Machine-learning estimates, not calculations

ML-estimated r2SCAN+rVV10 predicts that Ti₂AlN(0001)/MgGeO₃(110) (remark: this method failed a lab check: work of separation) has a work of separation of 3.2 J/m².
ML-estimated r2SCAN+rVV10 gives Rh(110)/GaP(111)B (remark: this method failed a lab check: work of separation) a work of separation of 3.81 J/m².
ML-estimated r2SCAN+rVV10 gives FeCo(110)/Sr(101̄1) a work of separation of 2.24 J/m².
ML-estimated r2SCAN+rVV10 gives cubic GaN(111)B/hexagonal BN(0001) a work of separation of 0.48 J/m².
ML-estimated r2SCAN+rVV10 predicts that Ba₃SiO₅(110)/YTaO₄(001) has a work of separation of 1.86 J/m².
ML-estimated r2SCAN+rVV10 gives Pa-3 CuS2(110) on F-43m InP(100) (remark: this method failed a lab check: work of separation) a work of separation of 1.25 J/m².
ML-estimated r2SCAN+rVV10 predicts that hexagonal MoS₂(0001)/LaCuO₂(011̄2) has a work of separation of 0.45 J/m².
ML-estimated r2SCAN+rVV10 gives Fm-3m TiN(100) on Fd-3m LaMg2(111) a work of separation of 1.38 J/m².
ML-estimated r2SCAN+rVV10 gives P63/mmc BN(0001) on Pnma PbCl2(001) a work of separation of 0.24 J/m².
ML-estimated r2SCAN+rVV10 predicts that P63/mmc Be(10-10) on Fm-3m Pt(100) has a work of separation of 5.41 J/m².
ML-estimated r2SCAN+rVV10 predicts that Fm-3m Ni(100) on Pbcn V2C(110) has a work of separation of 5 J/m².
ML-estimated r2SCAN+rVV10 predicts that Nb(110)/ScGe₂(010) has a work of separation of 4.37 J/m².
ML-estimated r2SCAN+rVV10 gives RuAl(110) in contact with Ru-terminated caesium chloride-type RuSi(111) (remark: this method has passed no lab check, and failed one on pairs that react) a work of separation of 3.77 J/m².
ML-estimated r2SCAN+rVV10 gives R-3m B13C2(01-12) on Pbam Bi2Al4O9(010) (remark: this method failed a lab check: work of separation) a work of separation of 1.17 J/m².
ML-estimated r2SCAN+rVV10 gives P6/mmm HfB2(10-11) on P42/mnm MgF2(100) (remark: this method failed a lab check: work of separation) a work of separation of 1.38 J/m².
ML-estimated r2SCAN+rVV10 predicts that HfC(100)/Rh(100) has a work of separation of 3.86 J/m².
ML-estimated r2SCAN+rVV10 predicts that P63mc CdS(10-10) on C2/m HgCdO2(100) has a work of separation of 0.63 J/m².
ML-estimated r2SCAN+rVV10 predicts that Cu₂CdSnS₄(001)/MgAs₄(100) has a work of separation of 0.71 J/m².
ML-estimated r2SCAN+rVV10 predicts that I41/amd MoB(001) on F-43m ZrCoBi(100) (remark: this method failed a lab check: work of separation) has a work of separation of 3.05 J/m².
ML-estimated r2SCAN+rVV10 gives SrPd₂(110)/TmIn₃(110) a work of separation of 2.62 J/m².
ML-estimated r2SCAN+rVV10 gives Ta(110) in contact with ζ-Fe2N-type Mo₂C(111) (remark: this method has passed no lab check, and failed one on pairs that react) a work of separation of 4.46 J/m².
ML-estimated r2SCAN+rVV10 predicts that Li₂S(110)/LaInO₃(100) has a work of separation of 1.25 J/m².
ML-estimated r2SCAN+rVV10 gives Pd₂Si(112̄1)/Ti(101̄0) a work of separation of 4.18 J/m².
ML-estimated r2SCAN+rVV10 gives Fd-3m NdPt2(100) on P6/mmm LaZn5(10-10) a work of separation of 3.14 J/m².